Surrogate-model predictions (not simulated directly).

ZrTaMn4 (space group R3m), (31-42) surface by ML-r2SCAN => electron work function 3.9 eV
tetragonal K12Sc2Be3Sb8 (space group P-4m2) by ML-r²SCAN and r²SCAN+rVV10 => clamped-ion dielectric permittivity ε(∞) 5.8
monoclinic Ba3Nb32VO56 (space group Pm) by ML-r²SCANh => total (electronic + ionic) dielectric constant 23
cubic InMo4Se8(110) surface (space group F-43m) by ML-r2SCAN => VBM depth below vacuum 5.0 eV
amorphous As20In16Se64 by ML-r²SCAN+rVV10 (remark: a learned potential made the glass) => E 21 GPa
orthorhombic La3Co4Zn4 (space group Immm), neutral zinc vacancy defect, zinc chemical potential at its upper limit by ML-r2SCAN => formation enthalpy 1.0 eV
monoclinic Cu6Mn9O20 (space group Cm), neutral oxygen vacancy defect, oxygen chemical potential at its upper limit by ML-r2SCAN => formation enthalpy 2.8 eV
amorphous SiO2/HfO2 interface modified by an oxide layer of 75 at.% Pm and 25 at.% Zr on a cation basis by ML-r2SCAN (remark: a learned potential made the glass; this method failed a lab check; the HfO2 is largely crystalline) => ΔVth -0.44 V